Rough figures, taken from calculations and perturbed at random

When Mg substituting for Ga next to Si in place of one As atom in zinc-blende GaAs in F-43m is calculated with approximate HSE06, the distance of the -1/-2 level below the conduction band is 0.75 eV.